Provenance: each value below was estimated by a machine-learned model emulating the named method, and none was calculated or measured. Some random noise has been added.

System: the nearest-neighbour configuration of the W_i defect and Te on the O sublattice in CeO2 (Fm-3m) (remark: all defects neutral); functional: estimated HSE06; defect-defect binding energy: -0.2 eV.
The estimated HSE06 number for the binding energy (separated minus paired, all defects neutral) of bixbyite Sc2O3 with Ca occupying one Sc site sitting right next to a single Sb atom replacing Sc is 5.4 eV.
Note on Bi occupying one S site and a single Cu interstitial in adjacent positions in the zinc-blende ZnS lattice (remark: all defects neutral): binding energy with estimated HSE06 is 3.2 eV.
For interstitial S and one Nb atom in an interstitial position side by side in zinc-blende GaAs, the neutral binding energy (referenced to the two isolated neutral defects, positive if pairing is favoured) at the estimated HSE06 level of theory is 1.01 eV.
The estimated r2SCAN+rVV10 prediction for the work of separation (relaxed, with the impurity staying on whichever surface gives the lower energy) of the Pd(001)/TaN-ended TaN(10-11) (tungsten carbide structure) junction incorporating 2.2 S atoms per square nanometre (remark: this method has passed no lab check, and failed one on pairs that react) is about 2.7 J/m2.
The estimated HSE06 number for the pair binding energy of a single Hf adatom immediately neighbouring the V_Te defect in monolayer MoTe2 (remark: all defects neutral) is about 1.78 eV.
Estimated r2SCAN predicts the interfacial dopant segregation energy for an interface between Ni5Ga3 and Si(111) containing one Mg atom in place of a host Si atom (remark: an idealized interface) to be about -2.70 eV.
System: Ti-ended aluminium diboride-type TiB2(0001) coated with CuAu(101), with Cl at a coverage of 0.56 ML at the boundary (remark: not checked against measurements); functional: estimated r2SCAN; relaxed work of separation: about 0.0 J/m2.
For the interstitial trapping energy (energy before capture minus energy after, neutral charge states throughout) of a single S2V defect in germanium with the Ru interstitial attached, estimated HSE06 yields 2.7 eV.
Using estimated HSE06, we find that the defect binding energy (pair and separate parts all uncharged, positive means bound) for the Zr_i defect with Bi at a site normally held by Al as its nearest neighbour in zinc-blende AlAs is 1.3 eV.
With exchange and correlation described by estimated HSE06, the neutral complex binding energy for one W atom in place of a host Ge atom adjacent to Hf occupying one Ge site in Ge is 1.45 eV.
